## SmCu2Li2 in I4/mmm
ML-r²SCAN results
vibrational free energy at 200 K: 10.1 meV atom⁻¹

## amorphous In49Al33Ga9Zn9 oxide
ML-r²SCAN with HSE06's shift results
remark: a learned potential made the glass; this method failed a lab check
index of refraction (n) for 633 nm light: 1.936

## Ca2ZnO5 in Pnma, at 300 K
ML-r²SCAN+U results
median phonon mean free path for heat conduction: 17.3 nm

## KBaGa3Pd3 in C2/m
ML-r²SCAN+rVV10 results
Young's modulus E: 42.2 GPa

## SrZrSe2S in P-3
ML-r²SCAN results
vibrational free energy at 298 K: -35 meV atom⁻¹

## Bi2LaAuO6 in Fm-3m
ML-r²SCAN results
vibrational free energy at 1000 K: -330 meV atom⁻¹

## CsSO(P2O7) in P21/c
ML-r²SCAN+U shifted to the HSE06 gap results
ideal solar cell efficiency for a 0.5 μm thick absorber with direct absorption only: 0.1 %

## Sr2CrF6 in P42/mnm
ML-r²SCAN+U shifted to the HSE06 gap results
optical constant n at 589 nm: 1.44